Properties predicted by machine learning for known or invented materials (not simulated directly):

ML-r2SCAN with HSE06 band edges run on HfSi3S8 in P3_221, S self-interstitial (remark: further charges may be stable) finished: ε(+/0) − Ev = 0.67 eV
ML-HSE06 run on BaGe2As2 in P4_2mc, O incorporated on the As sublattice (remark: further charges may be stable) finished: ε(+/0) − Ev = 0.37 eV
ML-HSE06 run on silicon pyrophosphate in P6_3/m, Al incorporated on the Si sublattice (remark: further charges may be stable) finished: ε(+/0) − Ev = 0.21 eV
ML-r2SCAN with HSE06 band edges run on zinc metastannate in R-3, Al incorporated on the Zn sublattice (remark: further charges may be stable) finished: ε(+/0) − Ev = 3.35 eV
ML-HSE06 run on Cs3Ca2Si2O3F9 in I4/m, O vacancy (remark: further charges may be stable) finished: ε(+/0) − Ev = 3.66 eV
ML-r2SCAN with HSE06 band edges run on ZnSnP2 in I-42d, Sn on Zn's site (remark: further charges may be stable) finished: ε(+/0) − Ev = 1.47 eV
ML-r2SCAN with HSE06 band edges run on zinc thiogallate in I-4, Pd incorporated on the Zn sublattice (remark: further charges may be stable) finished: ε(+/0) − Ev = 0.66 eV
ML-r2SCAN with HSE06 band edges run on Cu2SiS3 in Cmc2_1, I incorporated on the Cu sublattice (remark: further charges may be stable) finished: ε(+/0) − Ev = 0.81 eV